Formula & Theory & Remark & n-type Schottky barrier height [eV] \\
\hline
Rh (111)/single-layer ZrNCl contact & ML-r2SCAN+rVV10 with HSE06 band edges & this method failed a lab check & 0.3 \\
Pd (100)/single-layer MoTe$_2$ contact & ML-r2SCAN+rVV10 with HSE06 band edges & this method failed a lab check & 0.9 \\
Bi (0001)/single-layer InSe contact & ML-r2SCAN+rVV10 with HSE06 band edges & this method failed a lab check & 0.3 \\
Ti$_2$CCl$_2$/single-layer WSi$_2$N$_4$ contact & ML-r2SCAN+rVV10 with HSE06 band edges & this method failed a lab check & 2.0 \\
Ag (111)/single-layer GaS contact & ML-r2SCAN+rVV10 with HSE06 band edges & this method failed a lab check & 0.5 \\
monolayer PbI2 on TiN(100) & ML-r2SCAN+rVV10 with HSE06 band edges & this method failed a lab check & -0.6 \\
TaS$_2$/single-layer GaSe contact & ML-r2SCAN+rVV10 with HSE06 band edges & this method failed a lab check & 2.5 \\
monolayer ZrS3 on Re(10-10) & ML-r2SCAN+rVV10 with HSE06 band edges & this method failed a lab check & 0.1 \\
Pd (110)/single-layer antimonene contact & ML-r2SCAN+rVV10 with HSE06 band edges & this method failed a lab check & 1.0 \\
graphite/single-layer SnO contact & ML-r2SCAN+rVV10 with HSE06 band edges & this method failed a lab check & 2.4 \\
monolayer ZrS3 on Cu(111) & ML-r2SCAN+rVV10 with HSE06 band edges & this method failed a lab check & 0.2 \\
Pt (110)/single-layer phosphorene contact & ML-r2SCAN+rVV10 with HSE06 band edges & this method failed a lab check & 0.4 \\
Sb (01$\bar{1}$2)/single-layer BiOI contact & ML-r2SCAN+rVV10 with HSE06 band edges & this method failed a lab check & -0.3 \\
Ti$_2$CCl$_2$/single-layer BiOI contact & ML-r2SCAN+rVV10 with HSE06 band edges & this method failed a lab check & 0.0 \\
monolayer GeS on Ru(10-11) & ML-r2SCAN+rVV10 with HSE06 band edges & this method failed a lab check & 0.8 \\
Ru (0001)/single-layer PtSe$_2$ contact & ML-r2SCAN+rVV10 with HSE06 band edges & this method failed a lab check & 1.1 \\
Au (111)/single-layer GeSe contact & ML-r2SCAN+rVV10 with HSE06 band edges & this method failed a lab check & 1.2 \\
monolayer GaS on TiN(110) & ML-r2SCAN+rVV10 with HSE06 band edges & this method failed a lab check & 0.9 \\
Sc (10$\bar{1}$0)/single-layer MoSi$_2$N$_4$ contact & ML-r2SCAN+rVV10 with HSE06 band edges & this method failed a lab check & -0.1 \\
Zn (10$\bar{1}$0)/single-layer arsenene contact & ML-r2SCAN+rVV10 with HSE06 band edges & this method failed a lab check & 0.7 \\
ZrC (100)/single-layer WSSe (Se side down) contact & ML-r2SCAN+rVV10 with HSE06 band edges & this method failed a lab check & 0.7 \\
VN (100)/single-layer PtS$_2$ contact & ML-r2SCAN+rVV10 with HSE06 band edges & this method failed a lab check & 0.7 \\
Ru (0001)/single-layer Bi$_2$Te$_3$ contact & ML-r2SCAN+rVV10 with HSE06 band edges & this method failed a lab check & -0.7 \\
monolayer MoTe2 on Pd(111) & ML-r2SCAN+rVV10 with HSE06 band edges & this method failed a lab check & 0.9 \\
Td-WTe$_2$/single-layer BiOI contact & ML-r2SCAN+rVV10 with HSE06 band edges & this method failed a lab check & -0.1 \\
monolayer PdSe2 on Co(0001) & ML-r2SCAN+rVV10 with HSE06 band edges & this method failed a lab check & 1.0 \\
PtTe/single-layer HfS$_2$ contact & ML-r2SCAN+rVV10 with HSE06 band edges & this method failed a lab check & 0.3 \\
monolayer BiOBr on Ti(0001) & ML-r2SCAN+rVV10 with HSE06 band edges & this method failed a lab check & -0.3 \\
VS$_2$/single-layer ZrS$_3$ contact & ML-r2SCAN+rVV10 with HSE06 band edges & this method failed a lab check & 0.9 \\
Td-WTe$_2$/single-layer MoSe$_2$ contact & ML-r2SCAN+rVV10 with HSE06 band edges & this method failed a lab check & 0.8 \\
Tl (10$\bar{1}$0)/single-layer BiOBr contact & ML-r2SCAN+rVV10 with HSE06 band edges & this method failed a lab check & -0.5 \\
W (111)/single-layer SnSe$_2$ contact & ML-r2SCAN+rVV10 with HSE06 band edges & this method failed a lab check & 0.3 \\